Formula & Symmetry & Theory & Plasmonic quality factor −ε_1/ε_2 at 633 nm \\
\hline
La3Pt7Au2 & R-3m & ML-r2SCAN meta-GGA & 0.09 \\